Neural-network predictions (not calculations):

Pm-3m RuAl(110) on Fm-3m CaO(100) was studied in ML-r2SCAN+rVV10 with HSE06 band edges (remark: this method failed a lab check), where its electron barrier equals 2.35 eV.

orthorhombic ScAlN₂(110) [wurtzite (10-10)] contacted by cubic Pd₁₆S₇(110) was studied in ML-r2SCAN+rVV10 with HSE06 band edges (remark: this method failed a lab check), where its electron barrier equals 2.58 eV.